Formula, Symmetry, Method, Result
Mn5Be6Cd9Te20, P2/c, ML-r2SCAN meta-GGA, highest polar LO phonon frequency 457 1/cm
NiRhIn4, Cmcm, ML-r2SCAN meta-GGA, lowest plasmon excitation energy 12 eV